Provenance: each value below was estimated by a machine-learned model emulating the named method, and none was calculated or measured. Some random noise has been added.

The table lists the ML-estimated r2SCAN relaxed separation work for Ru(0001) in contact with MoO2(100) (tugarinovite structure) across an interface containing Ti at a dose of 1.2e15 cm^-2 (remark: not checked against measurements) as 3.3 J/m2.
Note that the ML-estimated HSE06 full dissociation energy (cost of separating the cluster into a vacancy and individual dopants, all neutral) for the GaNV cluster in Ge (Fd-3m) is 2.05 eV.
Method: ML-estimated HSE06; property: pairing energy (isolated neutral defects minus neutral pair, positive if bound); structure: the nearest-neighbour configuration of Cl occupying one O site and Li at an interstitial site in CeO2 (Fm-3m); value: 0.56 eV.
According to ML-estimated r2SCAN+rVV10, the work of separation (relaxed separated slabs minus the joined interface, per unit area, with the impurity on its preferred side) for the Sn(100)/NbO(110) (niobium monoxide structure) interface with 12.0 Ti atoms per square nanometre (remark: this method has passed no lab check, and failed one on pairs that react) equals 3.04 J/m2.
Checked the ML-estimated HSE06 pair stabilization energy (energy saved by combining two neutral defects into a neutral complex) for Cr at an interstitial site adjacent to a single Pd atom replacing Ge in germanium and got 1.9 eV.
In ML-estimated HSE06, the pair binding energy associated with the V_Zn defect next to Te occupying one O site in crystalline InGaZnO4, with Ga and Zn ordered in rows (remark: all defects neutral) is 3.88 eV.
According to ML-estimated HSE06, the interstitial-to-cluster binding energy for Mn at an interstitial site held at the PV cluster in Si (remark: all defects neutral) equals 3.6 eV.
Entry for Fe at an interstitial site sitting between the Zn film and the SiGe(110) surface (remark: an idealized interface): ML-estimated r2SCAN interface segregation energy = -1.7 eV.
